Within ML-HSE, trifluorosulfonium tetrafluoroborate [Cmc21, No. 36] is found to have an electronic permittivity of 1.88.

Within ML-r²SCAN, Ba2Y2Lu2TiSnO12 [P-1] is found to have an electronic permittivity by r2SCAN of 4.24.